Approximate values: calculated results with some random noise added.

Entry for Al on Si's site next to O on N's site in Si2N2O (Cmc21): approximate HSE binding energy for neutral defects (positive means attraction) = 5.6 eV.
The table lists the approximate HSE binding energy for neutral defects (positive means attraction) for the complex formed by a Be-on-B substitution and a Be-on-B substitution in BN (boron nitride) (#216) (remark: a level of Be_B–Be_B(0) may be missing) as about -0.28 eV.
For Mg on B's site next to interstitial H in BN (F-43m), the binding energy for neutral defects (positive means attraction) at the approximate HSE level of theory is 5.2 eV.
For reference, the approximate HSE binding energy for neutral defects (positive means attraction) for the complex formed by a S-on-As substitution and a Be-on-Ga substitution in CuAu-I ordered In0.5Ga0.5As (#115, ordered alloy) is about 1.22 eV.
For the complex formed by a missing In atom and a W-on-In substitution in cubic indium sesquioxide, approximate HSE gives the binding energy for neutral defects (positive means attraction) as 5.5 eV.
Note that the approximate HSE binding energy for neutral defects (positive means attraction) for the complex formed by a missing Cd atom and a F-on-Te substitution in zinc-blende cadmium(II) telluride is about 1.90 eV.
Entry for the complex formed by a Mg-on-Ga substitution and an Al-on-Ga substitution in hexagonal gallium(III) nitride: approximate HSE binding energy for neutral defects (positive means attraction) = about -0.71 eV.
According to approximate HSE, the binding energy for neutral defects (positive means attraction) for the complex formed by an In-on-Hf substitution and a C-on-O substitution in m-hafnium dioxide equals 3.47 eV.
Result for the complex formed by a missing Y atom and a F-on-O substitution in cubic yttrium(III) oxide (#206), approximate HSE level, binding energy for neutral defects (positive means attraction): about 3.75 eV.
For the complex formed by a Si-on-Sc substitution and a N-on-O substitution in cubic scandium(III) oxide (#206), the binding energy for neutral defects (positive means attraction) at the approximate HSE level of theory is about 4.1 eV.
With approximate HSE, the binding energy for neutral defects (positive means attraction) for interstitial H next to interstitial H in Cu2O (Pn-3m) is 1.2 eV.
Estimated binding energy for neutral defects (positive means attraction) for Ca on La's site next to Ca on La's site in rhombohedral LaAlO3 (R-3c) (approximate HSE): about 0.34 eV.
Approximate HSE puts the binding energy for neutral defects (positive means attraction) for the complex formed by substitutional O and substitutional N in C (carbon) (#227) at 4.21 eV.
The value we adopt for the approximate HSE binding energy for neutral defects (positive means attraction) of the complex formed by a N-on-O substitution and a C-on-O substitution in monoclinic gallia is 1.8 eV.
Q: What is the approximate HSE binding energy for neutral defects (positive means attraction) for the complex formed by a Sc-on-Si substitution and a Sc-on-Si substitution in 4H-carborundum? A: about -0.1 eV.
